Task: estimate the ML-DFT-r2SCAN result for MoAl5 on Ge(111).
Answer: specific interface energy γ_i 1.04 J/m^2

Q: What does ML-DFT-r2SCAN give for V3Ge on 6H-SiC(000-1)?
A: The specific interface energy γ_i is 1.87 J/m^2.

Task: estimate the ML-DFT-r2SCAN result for Ti2Ga3 on AlGaAs2(001).
Answer: specific interface energy γ_i 0.78 J/m^2

Task: estimate the ML-DFT-r2SCAN result for FeNi3 on a Si(111) substrate.
Answer: specific interface energy γ_i 0.08 J/m^2

Task: estimate the ML-DFT-r2SCAN result for ZrPd3 on an InP(110) substrate.
Answer: specific interface energy γ_i 0.86 J/m^2

Q: What does ML-DFT-r2SCAN give for ZrGa2 on a c-BN(110) substrate?
A: The specific interface energy γ_i is 3.23 J/m^2.

Q: What does ML-DFT-r2SCAN give for Y3Au2 on an InGaP2(110) substrate?
A: The specific interface energy γ_i is -1.49 J/m^2.

Q: What does ML-DFT-r2SCAN give for Tb on a ZnTe(001) substrate?
A: The specific interface energy γ_i is -2.08 J/m^2.

Task: estimate the ML-DFT-r2SCAN result for YIn on AlGaN2(0001).
Answer: specific interface energy γ_i 0.28 J/m^2

Q: What does ML-DFT-r2SCAN give for Ti3Sb on a GaAs(001) substrate?
A: The specific interface energy γ_i is -0.05 J/m^2.

Task: estimate the ML-DFT-r2SCAN result for Ni on an AlGaN2(000-1) substrate.
Answer: specific interface energy γ_i 2.13 J/m^2

Task: estimate the ML-DFT-r2SCAN result for Nb3Ga on AlP(001).
Answer: specific interface energy γ_i 0.55 J/m^2

Q: What does ML-DFT-r2SCAN give for YGa on F-terminated diamond(111)?
A: The specific interface energy γ_i is -5.25 J/m^2.

Q: What does ML-DFT-r2SCAN give for AgZn on a 3C-SiC(001) substrate?
A: The specific interface energy γ_i is 1.73 J/m^2.

Q: What does ML-DFT-r2SCAN give for HfGe on Ga2AsSb(110)?
A: The specific interface energy γ_i is 0.78 J/m^2.

Task: estimate the ML-DFT-r2SCAN result for CuSe2 on CdSe(000-1).
Answer: specific interface energy γ_i 0.33 J/m^2